ML estimates (not simulated directly)

[ML-HSE06+SOC] InGaP (In fraction 0.75)–AlGaAs (Al fraction 0.125) heterointerface, coherently strained to (001)-oriented AlAs0.625P0.375 (remark: this method failed a lab check): hole barrier from the first layer into the second = -0.31 eV
[ML-HSE06+SOC] SiGe (Ge fraction 0.65625)–AlGaAs (Al fraction 0.625) heterointerface, coherently strained to (110)-oriented Si0.9375Ge0.0625 (remark: this method failed a lab check): hole barrier from the first layer into the second = 0.61 eV